{"compound": "Sc on top of amorphous ZrO2, with 4.5 interfacial O atoms per nm²", "method": "ML-DFT (r2SCAN)", "remark": "a learned potential made the glass; this method failed a lab check", "effective work function of the metal on the dielectric [eV]": 3.5}
{"compound": "a-W-Au-Pt (32 at.% Au and 7 at.% Pt, balance W)", "method": "ML-DFT (r2SCAN)", "remark": "a learned potential made the glass", "formation energy per atom [eV atom⁻¹]": 0.4}
{"compound": "RbMnSb", "space_group": "P2_1, #4", "method": "ML-r2SCAN+rVV10 and HSE06", "low-frequency dielectric constant": 10}
{"compound": "Zr in Ag at 400 K", "method": "ML-DFT (r2SCAN)", "free energy of grain boundary segregation [eV]": -0.2}